Surrogate-model predictions for possibly hypothetical materials (not calculations).

| Formula | Theory | Remark | Estimated optical band gap (Tauc) [eV] |
|---|---|---|---|
| amorphous Si65Li23P12 oxide | ML-r2SCAN with HSE06's shift | a learned potential made the glass; this method failed a lab check | 7.29 |